A fitted model's guesses for real and hypothetical materials (not simulated directly).

With ML-r²SCAN+U, we obtain for Fe3 Ga1 O16 Os3 Ta1 in P-62m a stiffness coefficient c33 of 330 GPa.
Calculations on Ta3P4Se2S3 in I4mm with ML-r²SCAN+rVV10 yield a luminous transmittance of a 10 nm thick film of 41.2 %.
With ML-r²SCAN+rVV10, we obtain for K1 Se1 Si1 in R-3m (absolute temperature 300 K) an anharmonic linewidth/frequency (heat-capacity-weighted, %) of 2.42.
Calculations on Mn1 Nb1 Sn2 in P4/mmm with ML-r²SCAN yield an electrical resistivity times electron mean free path (ρ·λ) for transport along the best axis of 16.3 ×10⁻¹⁶ Ω m².
With ML-r²SCAN+rVV10 shifted to the HSE06 gap, we obtain for C22H16F6O2S2 in P-1 a real part of the complex refractive index at 589 nm of 1.91.
Calculations on Ga3 Rh1 in Cmcm with ML-r²SCAN yield an αs (opaque sample) of 43.1 %.
With ML-r²SCAN, we obtain for LaZn2Ga in R-3m a luminous transmittance of a 10 nm thick film of 19.1 %.
Calculations on thallium tin trichloride in P2_1/m with ML-r²SCAN+rVV10 yield a density-of-states mass of conduction electrons of 1.24 m₀.
Calculations on an AuSn(0001)/InN(0001)A Schottky contact with ML-r²SCAN+rVV10 with HSE06 band edges (remark: this method failed a lab check) yield a hole barrier height of 1.37 eV.
Calculations on Co11 Cu11 Pt2 Y2 in P4/mmm with ML-r²SCAN yield an interband contribution to ε2 at 1.25 eV of 35.1.
With ML-r²SCAN, we obtain for Ca4 Pd1 Ru1 in P4/mmm a stiffness coefficient c44 of 17.5 GPa.
With ML-r²SCAN+rVV10, we obtain for PtS(101) on a Cu3NbS4(100) substrate a minimum interfacial distance of 2.24 angstrom.